- Fm-3m Co2FeAl(111) contact to Fd-3m CoAl2O4(110): ML-r2SCAN+rVV10 with HSE06 band edges (remark: this method failed a lab check) hole barrier height 2.30 eV
- P6/mmm YSi2(10-10) contact to Pm-3m KNiF3(100): ML-r2SCAN+rVV10 with HSE06 band edges (remark: this method failed a lab check) hole barrier height 3.61 eV
- Fm-3m ZrN(100) contact to P4mm PbTiO3(100): ML-r2SCAN+rVV10 with HSE06 band edges (remark: this method failed a lab check) hole barrier height 2.68 eV
- Fm-3m Au(111) contact to I-4 Cu2ZnGeTe4(001): ML-r2SCAN+rVV10 with HSE06 band edges (remark: this method failed a lab check) hole barrier height 0.19 eV
- Pm-3m TmMg(100) contact to I-42d SiO2(101): ML-r2SCAN+rVV10 with HSE06 band edges (remark: this method failed a lab check; 4f levels left out) hole barrier height 5.96 eV
- Fm-3m TiC(100) contact to P21/c Ca3WO6(001): ML-r2SCAN+rVV10 with HSE06 band edges (remark: this method failed a lab check) hole barrier height 3.32 eV
- P4/mmm MnIr(101) contact to C2/m As2Te3(100): ML-r2SCAN+rVV10 with HSE06 band edges (remark: this method failed a lab check) hole barrier height 0.50 eV
- P42/mnm IrO2(101) contact to Pnma NdGaO3(001): ML-r2SCAN+rVV10 with HSE06 band edges (remark: this method failed a lab check; 4f levels left out) hole barrier height 2.83 eV
- I41md NbP(103) contact to P-3m1 Ge2Sb2Te5(0001): ML-r2SCAN+rVV10 with HSE06 band edges (remark: this method failed a lab check) hole barrier height 0.19 eV
- I4/mmm Pt2Si(101) contact to P21/c ZrO2(11-1): ML-r2SCAN+rVV10 with HSE06 band edges (remark: this method failed a lab check) hole barrier height 3.47 eV
- Cmcm Hf3AlN(010) contact to Pbca HfO2(010): ML-r2SCAN+rVV10 with HSE06 band edges (remark: this method failed a lab check) hole barrier height 4.85 eV
- P63/mmc Hf3Al3C5(0001) contact to R3m GeTe(11-20): ML-r2SCAN+rVV10 with HSE06 band edges (remark: this method failed a lab check) hole barrier height 0.13 eV